ML-r²SCAN+rVV10 gives the (11-21) surface of TlSO2Cl (P63cm) an ionization potential of 6.47 eV. ML-r²SCAN+D4 predicts that monoclinic HgAgCl3 (10-1) (P21/m, #11) has an ionization potential of 6.80 eV. ML-DFT (r2SCAN) gives the (101) surface of CaCoO2 (P-421m) an ionization potential of 3.89 eV. ML-DFT (r2SCAN) gives triclinic FeYO3 (010) (P-1, #2) an ionization potential of 5.16 eV. ML-r²SCAN+rVV10 gives the (101) surface of I6Cl6 (P21/c) an ionization potential of 6.72 eV. ML-DFT (r2SCAN) gives the (110) surface of Cs3NdCdTe3Se (P4/n) (remark: 4f levels left out) an ionization potential of 3.65 eV. ML-r²SCAN+rVV10 predicts that orthorhombic Rb2Te (001) (Pnma, #62) has an ionization potential of 3.08 eV. ML-r²SCAN+rVV10 gives the (001) surface of AgSc3P2Se2 (P-4m2) an ionization potential of 5.19 eV. ML-r²SCAN+rVV10 gives rhombohedral MgCaSe2 (10-11) (R3m, #160) an ionization potential of 5.21 eV. ML-r²SCAN+rVV10 gives tetragonal RbScOCN2 (001) (P4/nmm, #129) an ionization potential of 2.73 eV. ML-r²SCAN+rVV10 gives tetragonal In2ZnSiP4 (101) (I-42m, #121) an ionization potential of 5.44 eV. ML-DFT (r2SCAN) predicts that the (11-21) surface of Rb4B9S9 (P-62m) has an ionization potential of 4.54 eV.